Estimated by a model fitted to DFT

With ML-estimated r2SCAN+rVV10, we obtain for ZrAl3 (001) on top of GaSb (100) (remark: this method failed a lab check: work of separation) a work of separation of 1.6 J/m². Calculations on Fm-3m HfN(100) on F-43m ScNiBi(110) with ML-estimated r2SCAN+rVV10 (remark: this method failed a lab check: work of separation) yield a work of separation of 1.7 J/m².